Machine-learning estimates, not calculations

TaRu(101)/Sr4As2O(101) / surrogate r²SCAN+rVV10 (remark: this method failed a lab check: work of separation) / work of separation: 1.77 J/m^2